All values below are estimates from a machine-learned model of what the named method would give, not calculations or measurements. Some random noise has been added.

For the relaxed film-substrate work of separation of Cr(110)/CrB-type YSi(111) with an amount of C equivalent to 0.56 ML between film and substrate (remark: not checked against measurements), ML-estimated r2SCAN yields about 2.9 J/m².
The predicted relaxed work of separation for K(110) in contact with Ti-ended Ti2AlN(0001) (211 MAX structure) across an interface containing Cr impurities at 2.6e14 cm⁻² (remark: this method has passed no lab check, and failed one on pairs that react), using ML-estimated r2SCAN+rVV10, is 1.1 J/m².
Estimated neutral-state binding energy for rock-salt MgO with As on the O sublattice sitting right next to the Li_i defect (ML-estimated HSE06): about 5.0 eV.
At the ML-estimated HSE06 level, the binding energy of the added interstitial for an extra Zn atom between lattice sites attached to a monovacancy with four Ga substituted in its first shell in germanium (remark: all defects neutral) is about 3.3 eV.
Applied to an extra Al atom between lattice sites captured by a vacancy on the Sb sublattice in zinc-blende GaSb, ML-estimated HSE06 gives the pair binding strength (energy by which the neutral pair lies below its separate neutral constituents) as 3.7 eV.
The defect binding energy (pair and separate parts all uncharged, positive means bound) for one Fe atom in place of a host Zr atom and an extra C atom between lattice sites side by side in ZrSiO4 (I41/amd), according to ML-estimated HSE06, is about 4.01 eV.
System: a film of Tl(0001) on rock salt-type TiC(001) with C at 13.4 atoms per nm² at the interface (remark: not checked against measurements); functional: ML-estimated r2SCAN; relaxed separation energy per unit area: 1.2 J/m².
In this work, the total binding energy (energy released on assembling the neutral cluster from isolated neutral defects) for a monovacancy with three P and one Ga substituted in its first shell in Si (Fd-3m) at the ML-estimated HSE06 level is 6.5 eV.
The complex binding energy (sum of the two neutral formation energies minus that of the neutral pair) for the Zn-on-Zr substitution and substitutional Sb on the Zr site side by side in ZrO2, according to ML-estimated HSE06, is 4.19 eV.
The short answer is that the ML-estimated HSE06 incremental interstitial binding energy for germanium containing a single Na interstitial attached to a vacancy with four B on neighbouring lattice sites (remark: all defects neutral) is 2.76 eV.
Within ML-estimated HSE06, the association energy (energy released on pairing, with all species neutral) for the Au-on-Ge substitution paired with Ca on the Si sublattice at nearest-neighbour distance in SiGe, ordered as zinc blende (the real alloy is random) comes to about 1.95 eV.
The predicted binding energy (separated minus paired, all defects neutral) for the 1NN complex of O at an interstitial site with Mg on a host lattice site in Ge (Fd-3m), using ML-estimated HSE06, is 1.4 eV.
Turning to a film of Cu(001) on V-ended V2AlC(0001) (211 MAX structure) with 3.0e14 atoms/cm² of Cr at the interface (remark: this method has passed no lab check, and failed one on pairs that react), the ML-estimated r2SCAN+rVV10 relaxed film-substrate work of separation amounts to about 4.0 J/m².
The entry for 4H-SiC with the V_C defect sitting right next to a single Li interstitial records the ML-estimated HSE06 pair binding energy (energy of the isolated neutral defects minus that of the neutral pair) as about 1.7 eV.
